# Output of a DFT surrogate for materials that may not exist (not simulated directly)

Task: estimate the ML model of a dielectric-dependent hybrid + SOC result for the β-In0.5Al1.5O3/β-Ga0.5Al1.5O3 heterojunction, coherently strained to (−201)-oriented β-Ga2O3 (remark: this method failed a lab check).
Answer: valence band offset ΔEv (positive if lower in β-Al1.5Ga0.5O3) 0.32 eV